Estimates for ideal, clean interfaces

Formula  Theory  Remark  W$_{sep}$ [J/m^2]
Sc(0001) deposited on CaF$_{2}$(110)  ML-predicted r²SCAN+rVV10  this method failed a lab check: a work of adhesion's change between two substrates  1